A fitted model's guesses (not first-principles results)

Formula, Symmetry, System, Functional, Result
Mg2IrAl3, R-3m, -, ML-DFT (r2SCAN), interband ε2 (0.75 eV) 38
Ti2N2S, P63/mmc, at 300 K, ML-DFT (r2SCAN), median lifetime (heat carriers) 7 ps